Surrogate-model predictions for real and hypothetical materials

ML-r2SCAN run on Pd₄MnZn₅ (P4/mmm, No. 123) finished: bulk modulus (K) = 140 GPa
ML-r2SCAN run on Ni₂IrB (Cmcm, No. 63) finished: bulk modulus (K) = 268 GPa
ML-r2SCAN run on Ca3PdAl3Si2 (P-62m) finished: bulk modulus (K) = 74 GPa
ML-r2SCAN run on Zn₄Pd₂Hg₅ (P6₃/mcm, No. 193) finished: bulk modulus (K) = 81 GPa
ML-r2SCAN run on NIr₂B₂ (Fddd, No. 70) finished: bulk modulus (K) = 269 GPa
ML-r2SCAN run on AlCr₇Re₆Ag₄Pd₅ (P4̄m2, No. 115) finished: bulk modulus (K) = 162 GPa
ML-r²SCAN+U run on Ba₂NiBi₁₀Sn₂O₂₂ (P3̄m1, No. 164) finished: bulk modulus (K) = 74 GPa
ML-r2SCAN run on Zr4IrPd (Cmmm) finished: bulk modulus (K) = 143 GPa
ML-r2SCAN run on LaLu₂N₃ (Cmcm, No. 63) finished: bulk modulus (K) = 141 GPa
ML-r2SCAN run on TcFeCo₂ (Imm2, No. 44) finished: bulk modulus (K) = 216 GPa
ML-r2SCAN run on ScCuGe (F4̄3m, No. 216) finished: bulk modulus (K) = 105 GPa
ML-r2SCAN run on NbZr6Cu (P4/mmm) finished: bulk modulus (K) = 100 GPa